Estimated by a model fitted to DFT

According to surrogate r2SCAN+rVV10, the Rh(001)/B-terminated MgB2(0001) (aluminium diboride structure) interface (remark: this method has passed no lab check, and failed one on pairs that react) has a work of separation W_sep of 5.62 J/m².

At the surrogate r2SCAN+rVV10 level, the bcc Mo(100)/trigonal BaMg2P2(10-11) interface (remark: this method failed a lab check: work of separation) shows a work of separation W_sep of 1.65 J/m².

According to surrogate r2SCAN+rVV10, the cubic AlP(100)/hexagonal CuAlO2(10-10) interface has a work of separation W_sep of 1.18 J/m².

According to surrogate r2SCAN+rVV10, the hexagonal NbSi2(10-10)/cubic BaSnO3(110) interface (remark: this method failed a lab check: work of separation) has a work of separation W_sep of 2.56 J/m².

According to surrogate r2SCAN+rVV10, the fcc Cu(100)/zircon-type HfSiO4(101) interface (remark: this method failed a lab check: work of separation) has a work of separation W_sep of 1.16 J/m².

According to surrogate r2SCAN+rVV10, the orthorhombic Y4C5(110)/rhombohedral RbErO2(10-14) interface (remark: this method failed a lab check: work of separation) has a work of separation W_sep of 1.06 J/m².

According to surrogate r2SCAN+rVV10, the L10 MnPt(101)/tetragonal Sr3Ti2O7(001) interface (remark: this method failed a lab check: work of separation) has a work of separation W_sep of 1.14 J/m².

According to surrogate r2SCAN+rVV10, P4/nmm HfSiS(001) on Pm-3n W(100) has a work of separation W_sep of 2.62 J/m².

According to surrogate r2SCAN+rVV10, the hexagonal WC(10-10)/face-centered cubic Ag(111) interface has a work of separation W_sep of 2.35 J/m².

According to surrogate r2SCAN+rVV10, the hexagonal MoSe2(0001)/tetragonal BaMoO4(101) interface has a work of separation W_sep of 0.3 J/m².

According to surrogate r2SCAN+rVV10, the orthorhombic YGe(001)/fcc Ac(111) interface has a work of separation W_sep of 1.53 J/m².

According to surrogate r2SCAN+rVV10, the cubic Ta3Al2C(100)/cubic LaPb3(100) interface has a work of separation W_sep of 2.58 J/m².

According to surrogate r2SCAN+rVV10, the cubic HfO2(110)/SiC(110) [F-43m] interface has a work of separation W_sep of 2.52 J/m².

At the surrogate r2SCAN+rVV10 level, R-3m Y2C(0001) on P6/mmm YB2(10-11) shows a work of separation W_sep of 2.2 J/m².

At the surrogate r2SCAN+rVV10 level, NiAl(110) on B-ended MgB2(0001) (aluminium diboride structure) (remark: this method has passed no lab check, and failed one on pairs that react) shows a work of separation W_sep of 4.08 J/m².

At the surrogate r2SCAN+rVV10 level, the tetragonal MnAl(201)/cubic LiCl(100) interface (remark: this method failed a lab check: work of separation) shows a work of separation W_sep of 0.36 J/m².